formula & method & remark & rigid work of separation [J/m^2] \\
\hline
interface between Sr₃Nb and a-ZrO₂, with 4.5 interfacial O atoms per nm² & ML-r²SCAN & a learned potential made the glass & 3.34 \\
crystalline IrTa on amorphous HfO2 & ML-r²SCAN & a learned potential made the glass & 3.81 \\
interface between AuLa and a-ZrO₂, with 7 interfacial O atoms per nm² & ML-r²SCAN & a learned potential made the glass & 3.72 \\
interface between HfSi and a-ZrO₂, with 7 interfacial O atoms per nm² & ML-r²SCAN & a learned potential made the glass & 3.39 \\
interface between CuSc and a-HfSiO₄, with 2 interfacial O atoms per nm² & ML-r²SCAN & a learned potential made the glass & 2.82 \\
interface between crystalline Ru₃Tc and a-ZrO₂, with 4.5 interfacial O atoms per nm² & ML-r²SCAN & a learned potential made the glass & 2.11 \\
crystalline Nb3ZrC4 on amorphous Al2O3 with 4.5 O/nm² between them & ML-r²SCAN & a learned potential made the glass & 2.45 \\
crystalline WVN2 on amorphous Al2O3 & ML-r²SCAN & a learned potential made the glass & 1.60 \\
interface between crystalline HfTaN₂ and a-HfSiO₄ & ML-r²SCAN & a learned potential made the glass & 0.79 \\
interface between TiRu and a-Al₂O₃ & ML-r²SCAN & a learned potential made the glass & 2.82 \\
interface between largely disordered PtY and a-Al₂O₃ & ML-r²SCAN & a learned potential made the glass & 3.61 \\
GaZn on amorphous HfSiO4 & ML-r²SCAN & a learned potential made the glass & 0.46 \\
interface between crystalline Lu and a-HfO₂, with 4.5 interfacial O atoms per nm² & ML-r²SCAN & a learned potential made the glass & 4.67 \\
interface between crystalline CrNb and a-HfO₂, with 4.5 interfacial O atoms per nm² & ML-r²SCAN & a learned potential made the glass & 3.00 \\
crystalline Cr3AlC4 on amorphous Al2O3 with 2 O/nm² between them & ML-r²SCAN & a learned potential made the glass & 2.36 \\
interface between Lu₃Os and a-HfSiO₄ & ML-r²SCAN & a learned potential made the glass & 2.73 \\
interface between Al₃Pt and a-HfO₂, with 7 interfacial O atoms per nm² & ML-r²SCAN & a learned potential made the glass & 3.38 \\
SnTa on amorphous HfO2 with 2 O/nm² between them & ML-r²SCAN & a learned potential made the glass & 1.64 \\
VTi on amorphous ZrO2 & ML-r²SCAN & a learned potential made the glass & 4.49 \\
interface between Y₃Pt and a-Al₂O₃ & ML-r²SCAN & a learned potential made the glass & 3.54 \\
interface between CoTa and a-HfO₂ & ML-r²SCAN & a learned potential made the glass & 3.16 \\
interface between Ni₃Bi and a-ZrO₂ & ML-r²SCAN & a learned potential made the glass & 0.30 \\
interface between NiRu and a-HfSiO₄ & ML-r²SCAN & a learned potential made the glass & 1.04 \\
ZrRu on amorphous HfO2 & ML-r²SCAN & a learned potential made the glass & 3.26 \\
interface between crystalline Nb₃ZrN₄ and a-ZrO₂, with 7 interfacial O atoms per nm² & ML-r²SCAN & a learned potential made the glass & 4.50 \\
interface between crystalline HfC and a-SiO₂ & ML-r²SCAN & a learned potential made the glass & 1.02 \\
crystalline Nb3Au on amorphous ZrO2 with 7 O/nm² between them & ML-r²SCAN & a learned potential made the glass & 2.95 \\
OsRh on amorphous Al2O3 & ML-r²SCAN & a learned potential made the glass & 1.45 \\
largely disordered Pt3La on amorphous Al2O3 with 2 O/nm² between them & ML-r²SCAN & a learned potential made the glass & 2.68 \\
crystalline Ti3HfC4 on amorphous HfSiO4 with 4.5 O/nm² between them & ML-r²SCAN & a learned potential made the glass & 2.38 \\
interface between crystalline Cu₃TiN₄ and a-HfO₂ & ML-r²SCAN & a learned potential made the glass & 1.93 \\
Ta3Y on amorphous HfO2 & ML-r²SCAN & a learned potential made the glass & 3.29 \\